In place of calculations or measurements, all entries below give a machine-learned model's estimate of what the named method would yield. Some random noise has been added.

Q: What is the ML-predicted HSE binding energy Eb (energy cost of separating the pair) for neutral pair from neutral constituents for Si on O's site next to interstitial S in theta-Al2O3 (C2/m)? A: 2.8 eV.
The ML-predicted HSE complex binding energy (energy released on pairing) for neutral defects for a defect pair of the Ta interstitial and a Si-for-O substitution in hexagonal lanthanum(III) oxide is 3.0 eV.
Using ML-predicted HSE, we find that the E<sub>bind</sub> (neutral defects, positive means attraction) for interstitial Fe next to interstitial H in monoclinic HfO2 (P21/c) is 1.2 eV.
ML-predicted HSE puts the Eb (positive if bound) for neutral pair from neutral constituents for H substituting for N next to an interstitial Zn atom in BN (boron nitride) (F-43m, #216) at 5.6 eV.
For a Mo_Ga-B_Ga pair in wurtzite gallium(III) nitride (P6_3mc), ML-predicted HSE gives the binding energy (positive if they attract) (between neutral defects) as 1.0 eV.
With exchange and correlation described by ML-predicted HSE, the E_bind for neutral defects (energy cost of separating the pair) for Sb on Zr's site next to Ti on Si's site in ZrSiO4 (I41/amd) is 1.17 eV.
Estimated E_b for neutral pair from neutral constituents (positive = bound) for a complex of Ta in an interstitial position and a Na dopant on a Ti site in rutile (TiO2) (ML-predicted HSE): about 6.77 eV.
Within the ML-predicted HSE approximation, the E$_{b}$ (neutral defects, positive means attraction) for Y-site Sb adjacent to the Nb interstitial in C-type yttrium sesquioxide takes the value 2.99 eV.
For the binding energy for neutral defects (energy cost of separating the pair) for the Sr_Si-Pd_i complex in HfSiO4 (I41/amd, tetragonal), the ML-predicted HSE value is 6.78 eV.
What does ML-predicted HSE give for the binding energy of the complex (positive means attraction) for neutral defects of interstitial Cl next to interstitial F in cubic Y2O3 (Ia-3)? about 0.56 eV.
For the binding energy (separated minus paired, all defects neutral) for a complex of Cl at a site normally held by Se and an extra N atom on the monolayer at nearest-neighbour separation in ML WSe₂, the ML-predicted HSE value is 0.5 eV.
For the pair binding energy for neutral pair from neutral constituents (positive = bound) for the As-Hf pair (As_{Sb}–Hf_{i}) in GaSb, the ML-predicted HSE value is 0.8 eV.
Result for the S_i–Fe_i complex in 2H-WSe2, ML-predicted HSE level, complex binding energy for neutral defects (positive = bound): 1.2 eV.
For the pair binding energy (neutral charge states, negative if unbound) for the P-on-S substitution with a single In atom replacing W as its nearest neighbour in ML WS₂, the ML-predicted HSE value is 0.5 eV.
For an indium-for-beryllium substitution next to a platinum-for-beryllium substitution in wurtzite BeO (P63mc, No. 186), we find the ML-predicted HSE pairing energy for neutral defects (> 0 is attractive) to be 1.2 eV.
